Machine-learning estimates, not calculations

ML-predicted hybrid DFT (HSE06) predicts that a nearest-neighbor Be_B–Re_B pair in cubic boron monoarsenide (remark: shallow levels aren't counted) has a (0/1-) thermodynamic transition level above the valence band edge of 1.56 eV.
ML-estimated hybrid DFT (HSE06) gives a nearest-neighbor Mg_Ti–Fe_i pair in rutile titanium(IV) oxide (P42/mnm, #136) (remark: shallow levels aren't counted) a (2+/1+) thermodynamic transition level above the valence band edge of 0.33 eV.
ML-estimated hybrid DFT (HSE06) gives a nearest-neighbor F_O–Mn_Sn pair in tetragonal tin(II) oxide (remark: shallow levels aren't counted) a (1+/0) thermodynamic transition level above the valence band edge of 0.27 eV.
ML-predicted hybrid DFT (HSE06) predicts that a nearest-neighbor Cu_i–F_i pair in ferroelectric orthorhombic hafnium(IV) oxide (remark: shallow levels aren't counted) has a (1+/0) thermodynamic transition level above the valence band edge of 2.48 eV.
ML-hybrid DFT (HSE06) predicts that a nearest-neighbor B_Mo–Ni_i pair in molybdenite (moly disulfide) (P63/mmc, #194) (remark: shallow levels aren't counted) has a (1-/2-) thermodynamic transition level above the valence band edge of 1.05 eV.
ML-predicted hybrid DFT (HSE06) gives a nearest-neighbor Mg_Ge–Zr_Ge pair in α-quartz germanium(IV) oxide (remark: shallow levels aren't counted) a (1+/0) thermodynamic transition level above the valence band edge of 0.83 eV.
estimated hybrid DFT (HSE06) gives a nearest-neighbor C_O–Mo_Ga pair in beta-gallium sesquioxide (remark: shallow levels aren't counted) a (1+/0) thermodynamic transition level above the valence band edge of 2.9 eV.
ML-hybrid DFT (HSE06) gives a nearest-neighbor F_Te–Mn_i pair in cubic cadmium(II) telluride (remark: shallow levels aren't counted) a (0/1-) thermodynamic transition level above the valence band edge of 1.47 eV.
ML-predicted hybrid DFT (HSE06) predicts that a nearest-neighbor La_Ge–V_Ge pair in diamond-cubic germanium (remark: shallow levels aren't counted) has a (2-/3-) thermodynamic transition level above the valence band edge of 0.69 eV.
ML-hybrid DFT (HSE06) gives a nearest-neighbor As_Al–Be_Al pair in 2H-aluminium nitride (remark: shallow levels aren't counted) a (1+/1-) thermodynamic transition level above the valence band edge of 3.65 eV.
ML-estimated hybrid DFT (HSE06) gives K on Y's site next to interstitial Li in cubic Y2O3 (Ia-3) (remark: shallow levels aren't counted) a (2+/1+) thermodynamic transition level above the valence band edge of 0.21 eV.
ML-estimated hybrid DFT (HSE06) gives a nearest-neighbor Al_Si–O_i pair in β-trisilicon tetranitride (remark: shallow levels aren't counted) a (0/1-) thermodynamic transition level above the valence band edge of 0.95 eV.
ML-hybrid DFT (HSE06) predicts that a nearest-neighbor Hf_Si–Re_Si pair in α-quartz silicon(IV) oxide (remark: shallow levels aren't counted) has a (1+/0) thermodynamic transition level above the valence band edge of 4.21 eV.
ML-estimated hybrid DFT (HSE06) gives a nearest-neighbor Ca_La–Sc_Al pair in rhombohedral lanthanum aluminium oxide (remark: shallow levels aren't counted) a (1+/1-) thermodynamic transition level above the valence band edge of 0.39 eV.
ML-hybrid DFT (HSE06) gives a nearest-neighbor Y_Zr–Li_i pair in ordered Hf0.5Zr0.5O2 (Pc, #7) (chemically ordered alloy) (remark: shallow levels aren't counted) a (0/2-) thermodynamic transition level above the valence band edge of 5.33 eV.
ML-predicted hybrid DFT (HSE06) gives a nearest-neighbor B_Ga–Cr_i pair in wurtzite gallium mononitride (remark: shallow levels aren't counted) a (3+/2+) thermodynamic transition level above the valence band edge of 0.64 eV.